Estimates, from a fitted model

For each compound: ML-estimated atomic volume Ω [Å³]; ML-estimated bulk modulus [GPa]; ML-estimated Debye temperature [kelvin]; ML-estimated thermal conductivity [W/(m K)]; ML-estimated shear modulus [GPa]
Dy2 O11 S4 is 15.03 28.0 270 2.02 16.4
Al3 Ge2 Si1 [No. 12] is 19.69 75 390 12.7 42.9
Au1 F7 Pb1 is 14.95 21.2 170 1.15 11.3
H1 O12 Tb1 V4 is 13.00 82 390 2.58 31.0
Gd1 P1 Ru1 S1 [No. 129] is 18.30 111 330 9.0 58
Bi1 Cl3 F6 Se1 is 20.2 14.0 150 0.68 6.6
Cu2 Li8 Sn3 is 16.81 39.3 340 29.0 27.8
B1 C4 Na1 S8 is 20.6 13.3 220 1.55 6.7
Na4Zr2TiGe4O16 is 12.98 84 460 2.07 39.7
Br3 H2 O9 Rb1 is 14.86 17.7 230 1.00 11.1
Ba3 Na2 O10 Si3 is 14.90 70 380 1.51 35.5
Cl1 Sr1 Te1 is 30.6 33.6 200 1.04 16.4
C1 Ni5 Si1 is 10.34 208 430 21.4 74
Ge6 H5 La1 O8 is 14.10 32.4 310 1.91 19.2
Hf1 Mn1 Si2 [No. 71] is 14.36 158 460 5.8 105
Bi1 Na1 O4 Si1 is 13.68 60 370 1.59 38.2